Estimates, from a fitted model

compound | ML-estimated highest Raman-active frequency [cm⁻¹]
Yb2P4RuO15 = 1200
CaH2CO3F = 3300
Rb2ZnGeO4 [Pca21, No. 29] = 800
ZnH4Ge2(ClO2)2 = 2400
CdSr2N2 = 570
NaBi3(ClO2)2 = 550
K2NaIn0.99Ce0.01F6 = 530
KCuI3 = 170